Machine-learning estimates, not calculations

Fe(110)–Al2SiO5(101) interface; ML-r2SCAN+rVV10 (remark: this method failed a lab check: a work of adhesion's change between two substrates); work of separation 1.22 J/m²
YCuS2(100) on top of KMgH3(100); ML-r2SCAN+rVV10; work of separation 0.29 J/m²
SiTe2(10-10) on top of TaSe3(10-1); ML-r2SCAN+rVV10; work of separation 0.21 J/m²
AlB2-type YSi2(11-20) on top of Nb3Si2(100); ML-r2SCAN+rVV10; work of separation 2.61 J/m²
Pm-3m FeNi3(111) on F-43m BeS(110); ML-r2SCAN+rVV10 (remark: this method failed a lab check: work of separation); work of separation 1.42 J/m²
Th(111) on top of Ti2AlN(0001); ML-r2SCAN+rVV10; work of separation 3.23 J/m²
Fd-3m Si(111) on P4mm BaTiO3(100); ML-r2SCAN+rVV10; work of separation 1.67 J/m²
K3OI(110) on top of BaI2(100); ML-r2SCAN+rVV10; work of separation 0.25 J/m²